Predictions of a model fitted to DFT for possibly hypothetical materials.

With ML-r²SCAN+rVV10, we obtain for Rh(001)/MoSi2(110) an equilibrium interface separation deq of 1.93 Å.